crystal & space group & theory & SOC-induced valence-band spin splitting [meV] \\
\hline
LiBa4Si4N8F & P4nc & ML-r²SCAN+SOC & 0.03 \\
HfThN3H & R-3m & ML-r²SCAN+SOC & 0.00 \\
tetragonal LiCu$_2$VS$_4$ & P-42m & ML-r²SCAN+SOC & 0.00 \\
tetragonal Li$_2$CaTiTe$_4$ & I-42m & ML-r²SCAN+SOC & 4.09 \\
Rb2ZrSb2S6 & P-3 & ML-r²SCAN+SOC & 0.00 \\
monoclinic Cs$_2$SrThS$_4$ & P2/m & ML-r²SCAN+SOC & 0.00 \\
hexagonal Ho$_2$Bi$_5$As$_{11}$O$_{26}$ & P6$_2$22 & ML-r²SCAN+SOC & 0.08 \\
tetragonal Rb$_4$La$_3$YO$_8$ & P-42m & ML-r²SCAN+SOC & 0.01 \\
Sr2Ca(BO3)2 & P4bm & ML-r²SCAN+SOC & 0.01 \\
triclinic Na$_2$SrZrCdPbO$_7$ & P-1 & ML-r²SCAN+SOC & 0.00 \\
triclinic RbLuAs$_2$S$_6$ & P-1 & ML-r²SCAN+SOC & 0.00 \\
triclinic Ag$_2$InAsSe$_4$ & P1 & ML-r²SCAN+SOC & 19.90 \\
tetragonal ordered LiIn$_{0.5}$Ga$_{0.5}$S$_2$ & I-4 & ML-r²SCAN+SOC & 0.00 \\
trigonal ordered CsCeTe$_{0.5}$S$_{1.5}$ & P3m1 & ML-r²SCAN+SOC & 1.28 \\
orthorhombic Ca$_2$BeO$_3$ & Cmcm & ML-r²SCAN+SOC & 0.00 \\
triclinic C$_{12}$H$_{10}$CoN$_8$ & P-1 & ML-r²SCAN+SOC & 0.00 \\
monoclinic CsAuI$_2$Br$_2$ & P2$_1$/c & ML-r²SCAN+SOC & 0.00 \\
monoclinic CsTeSe$_3$ & P2$_1$/c & ML-r²SCAN+SOC & 0.00 \\
triclinic C$_{18}$H$_{14}$FPO$_3$S & P-1 & ML-r²SCAN+SOC & 0.00 \\
triclinic U$_2$V$_2$H$_3$Cl$_3$O$_{14}$ & P1 & ML-r²SCAN+SOC & 4.00 \\
monoclinic Ga$_4$WO$_6$Se$_2$ & Pm & ML-r²SCAN+SOC & 1.50 \\
RbLi(NH2)2 & Pm & ML-r²SCAN+SOC & 0.07 \\
cubic NaBaGeTaO$_6$ & F-43m & ML-r²SCAN+SOC & 0.01 \\
orthorhombic SrGe$_3$Te$_4$ & Cmmm & ML-r²SCAN+SOC & 0.00 \\